Surrogate-model predictions

## trigonal GeO<sub>2</sub>(10-11)/tetragonal CuInTe<sub>2</sub>(110) stack
ML-predicted r2SCAN+rVV10 results
work of separation: 0.74 J/m^2

## Ti(0001) on MoSi-terminated Mo<sub>3</sub>Si(001) (A15 structure)
ML-predicted r2SCAN+rVV10 results
remark: this method has passed no lab check, and failed one on pairs that react
work of separation: 4.75 J/m^2

## Fd-3m LuRh2(100) on Fd-3m ZnCr2O4(100)
ML-predicted r2SCAN+rVV10 results
remark: this method failed a lab check: work of separation
work of separation: 3.32 J/m^2

## cubic Cu(110)/cubic Bi<sub>4</sub>Si<sub>3</sub>O<sub>12</sub>(110) stack
ML-predicted r2SCAN+rVV10 results
remark: this method failed a lab check: work of separation
work of separation: 1.07 J/m^2

## orthorhombic V<sub>3</sub>B<sub>4</sub>(001)/hexagonal Zr(0001) stack
ML-predicted r2SCAN+rVV10 results
work of separation: 4.95 J/m^2

## hexagonal MgB<sub>2</sub>(10-10)/cubic Pd<sub>3</sub>Sn(100) stack
ML-predicted r2SCAN+rVV10 results
work of separation: 3.7 J/m^2

## Nb(110) on CaO(001) (rock salt structure)
ML-predicted r2SCAN+rVV10 results
remark: this method failed a lab check: a work of adhesion's change between two substrates
work of separation: 1.13 J/m^2

## cubic Ta(111)/cubic CuS<sub>2</sub>(100) stack
ML-predicted r2SCAN+rVV10 results
work of separation: 5.32 J/m^2

## P-4m2 HgCdTe2(112) [zincblende (110)] on Immm LiC(101)
ML-predicted r2SCAN+rVV10 results
work of separation: 0.27 J/m^2

## orthorhombic Y<sub>3</sub>TaO<sub>7</sub>(110)/triclinic Te<sub>3</sub>SeO<sub>8</sub>(001) stack
ML-predicted r2SCAN+rVV10 results
work of separation: 0.71 J/m^2

## rhombohedral Sb<sub>2</sub>Te<sub>2</sub>Se(0001)/cubic BP(111)B stack
ML-predicted r2SCAN+rVV10 results
work of separation: 0.36 J/m^2

## hexagonal YB<sub>2</sub>(10-11)/cubic CsCl(110) stack
ML-predicted r2SCAN+rVV10 results
remark: this method failed a lab check: work of separation
work of separation: 0.52 J/m^2

## Pnma SrRuO3(100) on F-43m CdSe(110)
ML-predicted r2SCAN+rVV10 results
remark: this method failed a lab check: work of separation
work of separation: 0.97 J/m^2

## cubic AlAs(111)A/hexagonal CdS(0001)A stack
ML-predicted r2SCAN+rVV10 results
work of separation: 1.35 J/m^2

## Pnma CoB(210) on F-43m ZnSe(100)
ML-predicted r2SCAN+rVV10 results
remark: this method failed a lab check: work of separation
work of separation: 1.21 J/m^2

## cubic PrHg(110)/monoclinic YNbO<sub>4</sub>(010) stack
ML-predicted r2SCAN+rVV10 results
remark: this method failed a lab check: work of separation
work of separation: 0.99 J/m^2

## tetragonal Zr<sub>2</sub>Si(211)/cubic PbF<sub>2</sub>(111) stack
ML-predicted r2SCAN+rVV10 results
remark: this method failed a lab check: work of separation
work of separation: 2.03 J/m^2

## Ir(001) on CaSnO<sub>3</sub>(001) (orthorhombic perovskite structure)
ML-predicted r2SCAN+rVV10 results
remark: this method failed a lab check: a work of adhesion's change between two substrates
work of separation: 2.24 J/m^2

## orthorhombic LiC(101)/rhombohedral CaCO<sub>3</sub>(10-14) stack
ML-predicted r2SCAN+rVV10 results
work of separation: 0.63 J/m^2

## R-3m As(0001) on Pnma PdGe(111)
ML-predicted r2SCAN+rVV10 results
work of separation: 1.09 J/m^2

## cubic ZnRh<sub>2</sub>O<sub>4</sub>(100)/cubic MgO(100) stack
ML-predicted r2SCAN+rVV10 results
work of separation: 1.5 J/m^2

## orthorhombic LaRhO<sub>3</sub>(100)/tetragonal InGaSb<sub>2</sub>(100) [zincblende (110)] stack
ML-predicted r2SCAN+rVV10 results
work of separation: 1.59 J/m^2

## P-31m PbSb2O6(11-20) on Pnma NdGaO3(110)
ML-predicted r2SCAN+rVV10 results
work of separation: 2.03 J/m^2

## hexagonal Hf<sub>2</sub>S(0001)/hexagonal K<sub>3</sub>Bi(10-10) stack
ML-predicted r2SCAN+rVV10 results
remark: this method failed a lab check: work of separation
work of separation: 0.86 J/m^2

## tetragonal AgLaOS(001)/tetragonal Cu<sub>2</sub>HgSiTe<sub>4</sub>(001) stack
ML-predicted r2SCAN+rVV10 results
work of separation: 1.04 J/m^2

## Pm-3m HoRh(111) on P63mc MoN(10-10)
ML-predicted r2SCAN+rVV10 results
work of separation: 3.31 J/m^2